Estimates for ideal, clean interfaces

tantalum monoboride (001) [Cmcm]/CuRhO2(01-12) [R-3m] interface by ML-estimated r²SCAN+rVV10 (remark: this method failed a lab check: work of separation) => ideal work of separation 3.56 J m⁻²
cobalt monoboride (110) [Pnma]/CoPt(001) [P4/mmm] interface by ML-estimated r²SCAN+rVV10 => ideal work of separation 4.27 J m⁻²